intermetallic Ca3Ir2Ga2 (010) in Pbcm, #57 by ML-DFT-PBEsol => E_vac − EF 3.09 eV
intermetallic Pd2HfSn (10-12) in P63/mmc, #194 by ML-DFT-PBEsol => E_vac − EF 4.20 eV
CoMnN2 (cobalt manganese nitride) in I-42d, #122, (101)-oriented surface by ML-DFT-r2SCAN => E_vac − EF 4.94 eV
Lu6RuN4 (lutetium ruthenium nitride) in I4/mmm, #139, (110)-oriented surface by ML-DFT-r2SCAN => E_vac − EF 2.88 eV
RbLa4BiS4 (rubidium lanthanum bismuth sulfide) in P2/m, #10, (113)-oriented surface by ML-r2SCAN+rVV10 => E_vac − EF 2.52 eV
intermetallic Zr3Ti3Al (11-26) in P6mm, #183 by ML-DFT-r2SCAN => E_vac − EF 3.64 eV
Sn5Bi2 in C2/m, (001) surface by ML-DFT-r2SCAN => E_vac − EF 4.17 eV
GeMo2N4 (11-20) in R3m, #160 by ML-DFT-r2SCAN => E_vac − EF 4.56 eV
Tb4P3 (terbium phosphide) in R-3m, #166, (01-18)-oriented surface by ML-DFT-r2SCAN => E_vac − EF 3.26 eV
PaSe (protactinium selenide) in Fm-3m, #225, (100)-oriented surface by ML-DFT-r2SCAN => E_vac − EF 2.73 eV
Cu2LaGeN (021) in Cmcm, #63 by ML-DFT-r2SCAN => E_vac − EF 3.11 eV
AmPa2O6 (americium protactinium oxide) in P-3m1, #164, (0001)-oriented surface by ML-r2SCAN+rVV10 => E_vac − EF 3.02 eV